formula	theory	interface energy [J/m²]
6H-SiC(0001)/MoN interface	ML-r²SCAN	-2.72
AlN(10$\bar{1}$0)/ZrCu$_5$ interface	ML-r²SCAN	1.59
GaAs(110)/Ti$_2$AlN interface	ML-r²SCAN	-0.35
6H-SiC(0001)/YAu interface	ML-r²SCAN	1.49
Ge(110)/ScCu interface	ML-r²SCAN	-1.14
ZrB2 on CdSe(000-1)	ML-r²SCAN	0.65
Ge(111)/Ti$_2$Pd interface	ML-r²SCAN	0.07
AlN(0001)/ZrCo$_2$ interface	ML-r²SCAN	1.99
Ni2In on AlGaN2(10-10)	ML-r²SCAN	1.42
Si(111)/MgAg interface, with In segregated at the interface	ML-r²SCAN	0.74
MnAs on SiGe(110)	ML-r²SCAN	2.02
BAs(110)/CuGa$_2$ interface	ML-r²SCAN	1.06
InGaAs$_2$(001)/NbNi$_3$ interface	ML-r²SCAN	0.89
AlGaAs$_2$(001)/TiCu$_2$Al interface	ML-r²SCAN	0.95
4H-SiC(000$\bar{1}$)/Mg$_2$Er interface	ML-r²SCAN	0.96
InGaP$_2$(110)/TiNi$_3$ interface	ML-r²SCAN	0.80
GaN(0001)/MgAg interface	ML-r²SCAN	1.14
VZn3 on ZnS(110)	ML-r²SCAN	1.06
Ni2In3 on GaSb(001)	ML-r²SCAN	0.77
PtGe on AlGaAs2(001)	ML-r²SCAN	0.65
MoIr on SiGe(110)	ML-r²SCAN	0.47
BeTe(001)/AuAl$_2$ interface	ML-r²SCAN	0.95
InAs(001)/Ag$_3$Sb interface	ML-r²SCAN	0.53
RhGa on ZnS(001)	ML-r²SCAN	1.22
ScP on AlGaN2(000-1)	ML-r²SCAN	0.87
Au on AlGaSb2(110)	ML-r²SCAN	0.10
CoSi2 on AlGaSb2(001)	ML-r²SCAN	1.35
ZnTe(110)/PdGe interface	ML-r²SCAN	0.90
SiGe(001)/Ta$_5$Si$_3$ interface	ML-r²SCAN	1.54
ZnO(10$\bar{1}$0)/TiCr$_2$ interface	ML-r²SCAN	-1.01
Pd2Ge on AlN(10-10)	ML-r²SCAN	2.42
Y on AlN(000-1)	ML-r²SCAN	0.28